Task: estimate the ML-r2SCAN+U result for Co₃F₆O₆Sb₄ (R3).
Answer: phonon free energy Fph(50 K) 51.4 meV per atom

Q: What does ML-r2SCAN+rVV10 give for Pb2ZrTiO6 (P4mm)?
A: The phonon free energy Fph(50 K) is 54.1 meV per atom.

Task: estimate the ML-DFT (r2SCAN) result for yttrium niobium vanadium oxide (Y₂NbVO₈) (I4̄).
Answer: phonon free energy Fph(50 K) 70.2 meV per atom

Task: estimate the ML-DFT (r2SCAN) result for lutetium yttrium oxide (LuYO₃) (C2).
Answer: phonon free energy Fph(50 K) 58.5 meV per atom

Q: What does ML-DFT (r2SCAN) give for the Ag-Pt compound Ag₃Pt (Pm3̄m)?
A: The phonon free energy Fph(50 K) is 19.7 meV per atom.

Q: What does ML-DFT (r2SCAN) give for La₄NiO₁₈Si₃Sm₃ (P2₁2₁2₁)?
A: The phonon free energy Fph(50 K) is 69.3 meV per atom.

Q: What does ML-DFT (r2SCAN) give for the Fe-Ir compound FeIr₃ (Pm3̄m)?
A: The phonon free energy Fph(50 K) is 26.5 meV per atom.

Task: estimate the ML-DFT (r2SCAN) result for Rb3SrCaMg2AsF14 (P-1).
Answer: phonon free energy Fph(50 K) 42.3 meV per atom

Q: What does ML-DFT (r2SCAN) give for yttrium nickel germanide (Y₂Ni₅Ge₃) (P1̄)?
A: The phonon free energy Fph(50 K) is 30.9 meV per atom.

Task: estimate the ML-r2SCAN+U result for Co₂O₆SbZn (P1).
Answer: phonon free energy Fph(50 K) 66.3 meV per atom

Task: estimate the ML-r2SCAN+U result for Li3Al2FeO6 (P21/m).
Answer: phonon free energy Fph(50 K) 80.1 meV per atom

Q: What does ML-DFT (r2SCAN) give for the Fe-Ni-Mo compound Fe₃NiMo₁₂ (Pmn2₁)?
A: The phonon free energy Fph(50 K) is 36.1 meV per atom.